At the ML-HSE06 hybrid DFT level, RbAgMoBr6 (C2, No. 5) shows a predicted bandgap of 0.96 eV.
At the ML-r2SCAN+rVV10 with HSE06 band edges level, tetragonal TaO2(100) on an orthorhombic Ag2SiO3(001) substrate (remark: this method failed a lab check) shows a Schottky barrier Φ_n of 0.24 eV.
At the ML-r2SCAN+rVV10 level, a-Ga2O3–In2O3–SnO2–Al2O3 (36.1 mol% Ga2O3, 22.7 mol% In2O3, 31.9 mol% SnO2, 9.2 mol% Al2O3) (remark: a learned potential made the glass) shows an E_form of -2.01 eV atom⁻¹.
At the ML-r2SCAN with HSE06 band edges level, an As-on-O antisite in YZnAsO (P4/nmm, No. 129) (remark: further charges may be stable) shows a (0/-1) acceptor level above the valence band of 1.17 eV.
At the ML-r2SCAN meta-GGA level, the (111) facet of Ni2IrO5 (P2_1/c, No. 14) shows a WF of 6.11 eV.
At the ML-r2SCAN+rVV10 level, ML SnS2 supported on Pt(110) shows an unrelaxed work of separation W_sep of 2.15 J/m^2.
According to an ML model of the study of adsorption in HSE06+D4 (starting from r2SCAN's structures), the (0001) facet of La2Mg2MoPt7 (P6_3/mmc, No. 194) has a ΔE_ads(H2O) at the HSE06-D4 level of -0.98 eV.
At the ML-r2SCAN meta-GGA level, MgB16N16 (P-6m2, No. 187) shows a compression modulus of 140 GPa.